Surrogate-model predictions (not calculations)

[ML-r2SCAN+rVV10] MoIn26P26Cl in R3m: density of states at the Fermi level = 0.076 per eV per atom
[ML-r2SCAN meta-GGA] Ge3Zr2In4 in C2/m: density of states at the Fermi level = 0.393 per eV per atom
[ML-r2SCAN meta-GGA] ScInO2 in Fd-3m: density of states at the Fermi level = 0.070 per eV per atom
[ML-r2SCAN meta-GGA] La2AgO in Cmcm: density of states at the Fermi level = 0.68 per eV per atom
[ML-r2SCAN meta-GGA] AsNi6Te2 in I-4m2: density of states at the Fermi level = 0.65 per eV per atom
[ML-r2SCAN meta-GGA] ScFe2Al in Fm-3m: density of states at the Fermi level = 0.88 per eV per atom
[ML-r2SCAN meta-GGA] Y3Te4 in C2/m: density of states at the Fermi level = 0.324 per eV per atom
[ML-r2SCAN meta-GGA] IrRu5 in Cm: density of states at the Fermi level = 0.76 per eV per atom